A fitted model's guesses for materials that may not exist

[ML-r²SCAN with HSE06 band edges] TiN on a Ge(110) substrate (remark: this method failed a lab check): φBn = 0.65 eV
[ML-r²SCAN+rVV10] monoclinic Nd3Ba2Te6 (C2/m): bulk modulus B0 = 37.0 GPa
[ML-r²SCAN] monoclinic Ba4MgSi4N8F2(010) slab (P21/c): IP = 2.27 eV
[ML-r²SCAN] WIr on SiGe(001): interface energy = 0.42 J m⁻²
[ML-r²SCAN] a-Si-B-O-N (cation ratio Si:B = 61:39, N/(N+O) = 0.45) (remark: a learned potential made the glass): εs = 5.06
[ML-r²SCAN] hexagonal Zr (P63/mmc), dilute Ni solute: dissolution energy from the elemental solute = 0.60 eV
[ML-r²SCAN+rVV10] monoclinic MnRhSbSeS2(001) slab (P21): IP = 5.31 eV
[ML-PBEsol] monoclinic Hf3SnS6(001) slab (C2/m): surface formation energy = 0.15 J m⁻²
[ML-r²SCAN] trigonal LaB3Ir(10-10) slab (P3221): workfunction = 3.02 eV
[ML-r²SCAN] orthorhombic CaSiO3 (Pnma): average linear thermal expansivity at T = 300 K = 9.1 ppm/°C
[ML-r²SCAN] orthorhombic ordered Sr0.25Ca0.75Sc3O5 (Cmcm): formation energy from the elements = -3.55 eV per atom
[ML-r²SCAN] MgSnO2 (Pbca), (100) surface: IP = 5.22 eV
[ML-r²SCAN with HSE06's shift] a-Al-Si-O-N (cation ratio Al:Si = 90:10, N/(N+O) = 0.19) (remark: a learned potential made the glass; this method failed a lab check): estimated Tauc bandgap Eg = 5.03 eV
[ML-r²SCAN] monoclinic Ca2GeO4(10-1) slab (P21/c), from the bulk band edges: IP = 6.62 eV
[ML-r²SCAN] cubic Ga4Zn12PdLi12Ge16 (I-43m): formation energy from the elements = -0.20 eV per atom
[ML-HSE06] Ni3CoS4 (P-43m): estimated electronic band gap = 0.00 eV
[ML-r²SCAN+rVV10] a-Nb–C–N–H (28 at.% Nb, 26 at.% C, 40 at.% N and 6 at.% H, density 2.540 g/cm³) (remark: a learned potential made the glass): formation energy E_f = -0.53 eV per atom
[ML-r²SCAN] BaInNb2N5 (P63/mmc): r2SCAN electronic dielectric constant = 8.7
[ML-r²SCAN+rVV10 with HSE06 band edges] VN(100)/1L-PtSe2 (remark: this method failed a lab check): φBn = 0.52 eV
[ML-r²SCAN] VNiAs2 (Pnma): electron-phonon resistivity at 300 K = 56 μΩ cm
[ML-r²SCAN] rhombohedral CuZr2Si16 (R3m): formation energy from the elements = -0.07 eV per atom
[ML-HSE06] cubic La8Al4SbNb3O24 (Pm-3m): estimated electronic band gap = 1.26 eV
[ML-r²SCAN] amorphous Zn57Hf43 oxide (remark: a learned potential made the glass): εs = 16.6
[ML-PBEsol] Hf3Mg6Bi2Rh3 (I4mm), (100) surface: surface formation energy = 0.97 J m⁻²